Al-terminated γ-LiAlO2-type LiAlO2(101) with a Zn(0001) overlayer by ML-r²SCAN+rVV10 with HSE06 band edges → electron barrier 2.74 eV
Gd2As2O7 in C2 by ML-r²SCAN+U → hole mass 4.3 m_e
In2BaO4 in Pnma, (001) facet by ML-DFT (r2SCAN) → ionization energy 5.00 eV
Al2O3 covered by Au3Ba by ML-DFT (r2SCAN) (remark: a learned potential made the glass) → unrelaxed work of separation 1.22 J/m²
Na2YCl5 in Cmcm by ML-r²SCAN+rVV10 → electron effective mass 2.47 electron masses
ordered Cd0.2Zn0.8Se in I-4m2 by ML-hybrid DFT (HSE06) → electronic permittivity 6.08
Cd2AgLi6 in P21/c by ML-DFT (r2SCAN) → plasma frequency 5.17 eV
Rb2SnS3 in P-1 by ML-r²SCAN+rVV10 (remark: without LO-TO splitting) → highest zone-center phonon 388 cm⁻¹
Sr2AlRu in Pnma by ML-r²SCAN+rVV10 → formation energy -0.13 eV per atom
LaBa3P3 in P21/c by ML-r²SCAN+rVV10 → hole mass 1.80 m_e
IrMnNi2Se8 in Cmmm by ML-DFT (r2SCAN) → predicted band gap 0.00 eV
V5Ba3B6 in P4/mbm by ML-DFT (r2SCAN) → bulk modulus 55 GPa
amorphous As18Te43S39 by ML-r²SCAN+rVV10 (remark: a learned potential made the glass) → formation energy 0.06 eV/atom
ZrGa2 on 4H-SiC(000-1) by ML-r²SCAN with HSE06 band edges (remark: this method failed a lab check) → electron barrier 1.55 eV
Sc4AgIr12 in Im-3m by ML-DFT (r2SCAN) → formation energy -0.53 eV per atom
hexagonal WSe2(0001) covered by fcc Ag(111) by ML-r²SCAN+rVV10 with HSE06 band edges (remark: this method failed a lab check) → electron barrier 0.43 eV
a-SiO2/a-HfO2 interface with Cs–Sr oxide interlayer (cation ratio 50:50) by ML-DFT (r2SCAN) (remark: a learned potential made the glass; this method failed a lab check; the HfO2 is largely crystalline) → threshold shift -1.793 V
Mg4ZnTe5 in R3m by ML-r²SCAN+rVV10 → predicted band gap 2.29 eV
NiSmGe3 in Cmmm by ML-DFT (r2SCAN) → shear modulus 70 GPa
In4Cu3LaO12 in Im-3 by ML-DFT (r2SCAN) → formation energy -1.61 eV per atom
Fe2Co2Te4Pt3Se2 in Pmn21 by ML-DFT (r2SCAN) → shear modulus 32.9 GPa
Ti2TaB6 in P6/mmm, (0001) surface by ML-DFT (r2SCAN) → work function 4.26 eV
a-Si0.64Sc0.26La0.1O1.82 by an ML model of a learned potential → density 3.02 g/cm³
Nb3Sn deposited on Ge(100) by ML-DFT (r2SCAN) → interface energy 0.59 J/m²